Calculated results with some random noise added

[approximate HSE06 hybrid DFT] HfO2 (Pca21), La on Hf's site next to Y on Hf's site (remark: the host may rearrange around La_Hf–Y_Hf(+2); the host may rearrange around La_Hf–Y_Hf(+1)): transition level above valence band (+2/+1) = 0.37 eV